Surrogate-model predictions for materials that may not exist:

Y3VN5 (I4/mcm) was studied in ML-r2SCAN meta-GGA, where its elastic constant C33 equals 292 GPa. NbTa4Hf (P-3m1) was studied in ML-r2SCAN meta-GGA, where its visible light transmission (VLT) through a 10 nm film equals 48.7 %. Within ML-HSE06 hybrid DFT, Li15In5Hg2S11 (P-3m1) is found to have a predicted minimum direct band gap of 1.32 eV. CoIn2TiO6 (R3) was studied in ML-r2SCAN+U, where its me*[001] equals 0.52 m0.